Estimated by a model fitted to DFT

1. film of AlInN$_{2}$(100) [wurtzite (11-20)] on FeAs$_{2}$(010): ML-predicted r²SCAN+rVV10 work of separation (WoS) 1.56 J m-2
2. film of Ti$_{3}$SiC$_{2}$(0001) on Mg$_{4}$Nb$_{2}$O$_{9}$(0001): ML-predicted r²SCAN+rVV10 (remark: this method failed a lab check: work of separation) work of separation (WoS) 3.09 J m-2
3. film of NiS(02$\bar{2}$1) on BiInO$_{3}$(010): ML-predicted r²SCAN+rVV10 (remark: this method failed a lab check: work of separation) work of separation (WoS) 0.93 J m-2
4. film of NbGe$_{2}$(10$\bar{1}$0) on Rb$_{2}$SnCl$_{6}$(110): ML-predicted r²SCAN+rVV10 (remark: this method failed a lab check: work of separation) work of separation (WoS) 1.2 J m-2
5. film of Cu$_{6}$Sn$_{5}$(100) on Ba$_{3}$W$_{2}$O$_{9}$(01$\bar{1}$2): ML-predicted r²SCAN+rVV10 (remark: this method failed a lab check: work of separation) work of separation (WoS) 0.57 J m-2
6. film of PtO$_{2}$(010) on Cs$_{2}$HgO$_{2}$(001): ML-predicted r²SCAN+rVV10 work of separation (WoS) 0.64 J m-2
7. film of SrHfO$_{3}$(001) on BiOF(001): ML-predicted r²SCAN+rVV10 work of separation (WoS) 1.18 J m-2
8. film of Re(0001) on ZnTe(110): ML-predicted r²SCAN+rVV10 (remark: this method failed a lab check: work of separation) work of separation (WoS) 1.77 J m-2
9. film of Ba$_{2}$Nb$_{5}$O$_{9}$(001) on As$_{2}$O$_{5}$(100): ML-predicted r²SCAN+rVV10 (remark: this method failed a lab check: work of separation) work of separation (WoS) 3.19 J m-2
10. Ti(0001) coating on SiO$_{2}$(101) (α-cristobalite structure): ML-predicted r²SCAN+rVV10 (remark: this method failed a lab check: a work of adhesion's change between two substrates) interfacial cleavage energy 1.77 J m-2
11. Rh(111) coating on Zr-terminated CaZrO$_{3}$(010) (orthorhombic perovskite type): ML-predicted r²SCAN+rVV10 (remark: this method failed a lab check: a work of adhesion's change between two substrates) interfacial cleavage energy 1.7 J m-2
12. film of SrTl(100) on Ti$_{3}$InN(100): ML-predicted r²SCAN+rVV10 work of separation (WoS) 2.49 J m-2
13. P4/mmm Ba2Nb5O9(001) on R-3m KNdTe2(10-14): ML-predicted r²SCAN+rVV10 (remark: this method failed a lab check: work of separation) work of separation (WoS) 0.85 J m-2
14. film of SiGe(110) on Pb$_{3}$O$_{4}$(100): ML-predicted r²SCAN+rVV10 work of separation (WoS) 2.34 J m-2
15. film of LaPt$_{2}$(111) on ThN(111): ML-predicted r²SCAN+rVV10 work of separation (WoS) 2.77 J m-2
16. film of bcc W(110) on Cu$_{2}$CdSiSe$_{4}$(010): ML-predicted r²SCAN+rVV10 (remark: this method failed a lab check: work of separation) work of separation (WoS) 1.93 J m-2
17. film of RuSb$_{2}$(010) on AgInSe$_{2}$(101): ML-predicted r²SCAN+rVV10 work of separation (WoS) 0.93 J m-2
18. film of TaSe$_{3}$(10$\bar{1}$) on Tm(0001): ML-predicted r²SCAN+rVV10 work of separation (WoS) 3 J m-2
19. film of TlI(001) on ZnGeAs$_{2}$(110): ML-predicted r²SCAN+rVV10 work of separation (WoS) 0.41 J m-2
20. film of Fe(110) on AlB2-type YSi$_{2}$(10$\bar{1}$1): ML-predicted r²SCAN+rVV10 work of separation (WoS) 3.42 J m-2
21. film of TbMg(100) on TiN(100): ML-predicted r²SCAN+rVV10 work of separation (WoS) 2.1 J m-2
22. film of Ti(10$\bar{1}$1) on LaYO$_{3}$(110): ML-predicted r²SCAN+rVV10 (remark: this method failed a lab check: work of separation) work of separation (WoS) 2.39 J m-2
23. R-3c LaCuO3(10-14) on Fm-3m ZrB12(110): ML-predicted r²SCAN+rVV10 work of separation (WoS) 4.53 J m-2
24. film of HgCdTe$_{2}$(001) [zincblende (100)] on BaHBr(001): ML-predicted r²SCAN+rVV10 work of separation (WoS) 0.41 J m-2
25. film of ZnSb$_{2}$O$_{6}$(100) on MgTa$_{2}$O$_{6}$(100): ML-predicted r²SCAN+rVV10 work of separation (WoS) 3.11 J m-2
26. P63/mmc Zr2InN(0001) on P6/mmm HfB2(10-11): ML-predicted r²SCAN+rVV10 work of separation (WoS) 4.38 J m-2
27. film of AuSn(0001) on BaMg$_{2}$Bi$_{2}$(0001): ML-predicted r²SCAN+rVV10 (remark: this method failed a lab check: work of separation) work of separation (WoS) 1.48 J m-2
28. film of ZrGe$_{2}$(010) on Ra(110): ML-predicted r²SCAN+rVV10 work of separation (WoS) 1.99 J m-2
29. film of Cr$_{3}$C(010) on ZrW$_{2}$(110): ML-predicted r²SCAN+rVV10 work of separation (WoS) 5.87 J m-2
30. film of TiRe(111) on NiSb(10$\bar{1}$1): ML-predicted r²SCAN+rVV10 work of separation (WoS) 4.04 J m-2
31. film of ThSe(100) on Yb(100): ML-predicted r²SCAN+rVV10 work of separation (WoS) 1.05 J m-2
32. film of Co$_{2}$FeSi(100) on Cu$_{2}$CdSnTe$_{4}$(001): ML-predicted r²SCAN+rVV10 (remark: this method failed a lab check: work of separation) work of separation (WoS) 1.64 J m-2